{"formula": "ScMg2Au4Ga", "sg": "#166", "xc": "ML-r2SCAN", "Drude plasma frequency [eV]": 5.8}
{"formula": "Sc7Si", "sg": "#225", "xc": "ML-r2SCAN", "intrinsic resistivity at 300 K [μΩ-cm]": 110}